Values estimated by a neural network for materials that may not exist (not calculations):

BeCoAlS₄ (space group P2₁/c) by ML-HSE06 hybrid DFT → lead of parallel spins over the best other order -7 meV per magnetic atom
Ca₂Ag₃InAl₄ (space group P4̄m2) by ML-r2SCAN meta-GGA → resistivity times mean free path along worst axis 17.2 ×10⁻¹⁶ Ω m²
AlZrSbO₆ (space group P312) by ML-r²SCAN+U → elastic constant (C12) 158 GPa
film of calcium(111) on beryllium aluminate (100) by ML-r²SCAN+rVV10 (remark: this method failed a lab check) → work of adhesion (at most twice the metal's surface energy) 1.14 J/m²
La4Pd5O2S12 (space group Amm2) by ML-r²SCAN shifted to the HSE06 gap → direct absorption at 589 nm 10.1 per μm
ScRhAu₂ (space group P4/mmm) by ML-r2SCAN meta-GGA → interband ε2 (2 eV) 40.3
Y₆InCuGeB (space group P1) by ML-r²SCAN+rVV10 → elastic constant (C66) 36.4 GPa
Y₃RuPt₂ (space group Cmmm) by ML-r2SCAN meta-GGA → sunlight absorbed by an opaque piece 38.7 %